{"compound": "LaPd3 on AlP(001)", "method": "ML-r²SCAN", "interface energy per unit area [J/m^2]": 0.27}
{"compound": "ScRh2Ge(112)", "space_group": "I4/mmm, tetragonal", "method": "ML-r²SCAN", "surface energy per unit area [J/m^2]": 1.40}
{"compound": "Cu3Bi4Sb9Pt13", "space_group": "F-43m, cubic", "system": "Bi–Pt exchange defect, charge: 0", "method": "ML-r²SCAN", "energy cost of swapping two nearby atoms [eV]": 1.91}
{"compound": "MnCr3Fe2Si6", "space_group": "I4/mmm", "system": "(110) surface", "method": "ML-r²SCAN", "meta-GGA (r2SCAN) adsorption energy for *F [eV]": -0.93}